{"formula": "SrGe6Pt7", "sg": "R3m", "xc": "ML-r2SCAN", "interband ε2 (0.75 eV)": 43.9}